Surrogate-model predictions

We ran estimated r2SCAN+rVV10 on LuRh<sub>2</sub>(110) deposited on HgCdTe<sub>2</sub>(100) [zincblende (110)] (remark: this method failed a lab check: work of separation) and found that its interface separation energy is 2.1 J/m².